| crystal | theory | specific interfacial energy [J/m2] |
|---|---|---|
| Hf2Au/CdTe(110) interface | ML-r2SCAN meta-GGA | 0.56 |
| YRh5/6H-SiC(0001) interface | ML-r2SCAN meta-GGA | -0.44 |
| ScRh on AlGaN2(0001) | ML-r2SCAN meta-GGA | 1.17 |
| Ca2In/InP(110) interface | ML-r2SCAN meta-GGA | -1.00 |